Surrogate-model predictions

ML-r²SCAN+rVV10 predicts that Cr(100) grown on CuBSe$_2$(110) (remark: this method failed a lab check: work of separation) has a work of interfacial separation of 2.54 J/m^2.
ML-r²SCAN+rVV10 gives Pd(111)/LaInO$_3$(010) (orthorhombic perovskite structure) (remark: this method failed a lab check: a work of adhesion's change between two substrates) a work of separation (WoS) of 1.96 J/m^2.
ML-r²SCAN+rVV10 predicts that Nb$_3$Se$_4$(10$\bar{1}$0) grown on NiAl(110) has a work of interfacial separation of 1.43 J/m^2.
ML-r²SCAN+rVV10 gives B(11$\bar{2}$0) grown on SrCO$_3$(101) a work of interfacial separation of 0.78 J/m^2.
ML-r²SCAN+rVV10 predicts that TiSi(210) grown on TiSi$_2$(001) [Cmcm] has a work of interfacial separation of 2.41 J/m^2.
ML-r²SCAN+rVV10 predicts that Ag(111) grown on Pd$_2$B(110) has a work of interfacial separation of 2.15 J/m^2.
ML-r²SCAN+rVV10 predicts that YCu$_5$(10$\bar{1}$0) grown on NiGe(011) has a work of interfacial separation of 2.65 J/m^2.
ML-r²SCAN+rVV10 gives P4/nmm TaMoN(001) on P41212 TeO2(101) (remark: this method failed a lab check: work of separation) a work of interfacial separation of 1.5 J/m^2.
ML-r²SCAN+rVV10 gives Ag(111) grown on In(001) a work of interfacial separation of 1.56 J/m^2.
ML-r²SCAN+rVV10 predicts that Hf$_3$Te$_2$(001) grown on FeNi$_3$(111) has a work of interfacial separation of 1.19 J/m^2.
ML-r²SCAN+rVV10 gives C2/c CaGa4O7(20-1) on P6322 BaAl2O4(0001) a work of interfacial separation of 2.02 J/m^2.
ML-r²SCAN+rVV10 predicts that WSi$_2$(001) grown on Lu(10$\bar{1}$0) has a work of interfacial separation of 3.57 J/m^2.
ML-r²SCAN+rVV10 predicts that ScS(100) grown on Au(110) has a work of interfacial separation of 1.8 J/m^2.
ML-r²SCAN+rVV10 predicts that rhombohedral LaAlO$_3$(10$\bar{1}$4) grown on Cu$_2$SnS$_3$(010) has a work of interfacial separation of 1.18 J/m^2.
ML-r²SCAN+rVV10 gives P-31m SrSb2O6(11-20) on Pbcm PbO(100) a work of interfacial separation of 0.47 J/m^2.
ML-r²SCAN+rVV10 predicts that CaMg$_2$Bi$_2$(0001) grown on GaF$_3$(0001) has a work of interfacial separation of 1.97 J/m^2.
ML-r²SCAN+rVV10 gives K$_2$PtS$_2$(011) grown on Ca$_3$WO$_6$(001) a work of interfacial separation of 0.6 J/m^2.
ML-r²SCAN+rVV10 gives Ru$_5$Si$_3$(110) grown on AlF$_3$(10$\bar{1}$4) (remark: this method failed a lab check: work of separation) a work of interfacial separation of 0.64 J/m^2.
ML-r²SCAN+rVV10 predicts that TiN(001)/Al$_2$O$_3$(11$\bar{2}$0) (corundum structure) (remark: this method failed a lab check: a work of adhesion's change between two substrates) has a work of separation (WoS) of 0.91 J/m^2.
ML-r²SCAN+rVV10 gives Immm Sr2PdO3(001) on C2/m HgCdO2(11-1) a work of interfacial separation of 0.92 J/m^2.
ML-r²SCAN+rVV10 gives NbGe$_2$(0001) grown on YB$_2$(10$\bar{1}$1) a work of interfacial separation of 2.63 J/m^2.
ML-r²SCAN+rVV10 predicts that R-3m PdCoO2(01-12) on F-43m InP(100) (remark: this method failed a lab check: work of separation) has a work of interfacial separation of 1.88 J/m^2.
ML-r²SCAN+rVV10 gives Hf$_2$Si(001) grown on IrO$_2$(110) a work of interfacial separation of 5.77 J/m^2.
ML-r²SCAN+rVV10 predicts that P-6m2 WC(10-10) on Fm-3m NaI(110) (remark: this method failed a lab check: work of separation) has a work of interfacial separation of 0.41 J/m^2.
ML-r²SCAN+rVV10 gives YMg(100) grown on InGaP$_2$(100) [zincblende (110)] (remark: this method failed a lab check: work of separation) a work of interfacial separation of 2.35 J/m^2.
ML-r²SCAN+rVV10 predicts that Sr$_3$V$_2$O$_8$(0001) grown on RuAl$_2$(101) has a work of interfacial separation of 0.73 J/m^2.
ML-r²SCAN+rVV10 gives MnPt(101) grown on CrN(100) (remark: this method failed a lab check: work of separation) a work of interfacial separation of 2.35 J/m^2.
ML-r²SCAN+rVV10 predicts that Pd$_2$B(101) grown on ZrW$_2$(110) has a work of interfacial separation of 4.55 J/m^2.
ML-r²SCAN+rVV10 predicts that Ag(111) grown on PtTe(0001) has a work of interfacial separation of 1.15 J/m^2.
ML-r²SCAN+rVV10 gives Rh(110) grown on HoHg(111) a work of interfacial separation of 4.29 J/m^2.
ML-r²SCAN+rVV10 gives ZnTe(110) grown on RbDyO$_2$(10$\bar{1}$4) a work of interfacial separation of 0.48 J/m^2.
ML-r²SCAN+rVV10 predicts that Cu(100) grown on CdZnTe$_2$(100) [zincblende (110)] (remark: this method failed a lab check: work of separation) has a work of interfacial separation of 1.29 J/m^2.